These calculated values have been blurred a little, so none is exact

Compound & Space group & Case & Theory & Remark & Result \\
\hline
monoclinic HfO2 & P21/c & Nb on Hf's site next to Zr on Hf's site & approximate HSE & - & transition level above valence band (0/-1) 4.78 eV \\
ordered Hf$_{0.5}$Zr$_{0.5}$O$_{2}$ & Pc & W-Al pair ($\mathrm{W_{Hf}}$–$\mathrm{Al_{Zr}}$), ordered alloy & approximate HSE & - & transition level above valence band (0/-1) 3.65 eV \\
4H-SiC & - & N-Cl pair ($\mathrm{N_{i}}$–$\mathrm{Cl_{C}}$) & approximate HSE & Cl_C–N_i(+2) is lower with its parts further apart & transition level above valence band (+2/0) 1.62 eV \\
BN & F-43m & C on B's site next to a vacancy of N & approximate HSE & C_B–v_N can rearrange into a lower defect; at or just beyond a band edge in HSE06 & transition level above valence band (+3/+2) -0.46 eV \\
m-ZrO$_{2}$ & - & Si-Ga pair ($\mathrm{Si_{Zr}}$–$\mathrm{Ga_{Zr}}$) & approximate HSE & - & transition level above valence band (0/-1) 1.22 eV \\
monoclinic Ga$_{2}$O$_{3}$ & - & Ga vacancy & approximate HSE & the host may rearrange around v_Ga(-2); v_Ga can rearrange into a lower defect & transition level above valence band (-2/-3) 2.16 eV \\
zinc blende InP & - & P-O pair ($\mathrm{P_{In}}$–$\mathrm{O_{P}}$) & approximate HSE & - & transition level above valence band (+3/+1) 0.45 eV \\
diamond cubic Si & - & In-Ge pair ($\mathrm{In_{Si}}$–$\mathrm{Ge_{Si}}$) & approximate HSE & Ge_Si–In_Si(+1) may not be converged; Ge_Si–In_Si(0) may not be converged; at or just beyond a band edge in HSE06 & transition level above valence band (+1/0) -0.14 eV \\